# Machine-learning estimates for real and hypothetical materials (not calculations)

Q: What does ML-DFT-r2SCAN give for As7Rh12RuSr3 in Pm-3m, No. 221?
A: The Debye temperature θD from the average phonon frequency is 298 K.

Task: estimate the ML-r2SCAN+U result for Cr3Fe9Li4MnO23 in Pmm2, No. 25.
Answer: Debye temperature θD from the average phonon frequency 745 K

Q: What does ML-r2SCAN+rVV10 give for As12H33Ni2 in P-1, No. 2?
A: The Debye temperature θD from the average phonon frequency is 1660 K.

Task: estimate the ML-r2SCAN+rVV10 result for Cs4ThTe4 (cesium thorium telluride) in C2/m, No. 12.
Answer: Debye temperature θD from the average phonon frequency 135 K

Task: estimate the ML-DFT-r2SCAN result for YSc3(BO3)4 in R32.
Answer: Debye temperature θD from the average phonon frequency 1014 K

Task: estimate the ML-r2SCAN+rVV10 result for ordered Zr0.5Ti0.5Te2 in C2/m, No. 12.
Answer: Debye temperature θD from the average phonon frequency 235 K

Task: estimate the ML-DFT-r2SCAN result for Zn7CoSe8 (zinc cobalt selenide) in F-43m, No. 216.
Answer: Debye temperature θD from the average phonon frequency 295 K

Task: estimate the ML-DFT-r2SCAN result for HfMg3V2Se7 (hafnium magnesium vanadium selenide) in Aea2, No. 41.
Answer: Debye temperature θD from the average phonon frequency 319 K

Task: estimate the ML-DFT-r2SCAN result for HfCoP (hafnium cobalt phosphide) in Pnma, No. 62.
Answer: Debye temperature θD from the average phonon frequency 451 K

Q: What does ML-DFT-r2SCAN give for Ca3Nb6O11 (calcium niobium oxide) in P4/mbm, No. 127?
A: The Debye temperature θD from the average phonon frequency is 644 K.

Task: estimate the ML-DFT-r2SCAN result for Ag3Mg2ZrO6 (silver magnesium zirconium oxide) in C2/m, No. 12.
Answer: Debye temperature θD from the average phonon frequency 592 K

Task: estimate the ML-DFT-r2SCAN result for La2Si2O7 in P43212.
Answer: Debye temperature θD from the average phonon frequency 814 K

Task: estimate the ML-r2SCAN+rVV10 result for BaAg2SnSe2S2 in C2.
Answer: Debye temperature θD from the average phonon frequency 259 K

Q: What does ML-DFT-r2SCAN give for Sr2YAgS4 (strontium yttrium silver sulfide) in P2/m, No. 10?
A: The Debye temperature θD from the average phonon frequency is 299 K.

Task: estimate the ML-r2SCAN+rVV10 result for Sr2AgAs in Fm-3m.
Answer: Debye temperature θD from the average phonon frequency 177 K

Q: What does ML-DFT-r2SCAN give for BiEr3S6 (bismuth erbium sulfide) in P21/m, No. 11?
A: The Debye temperature θD from the average phonon frequency is 336 K.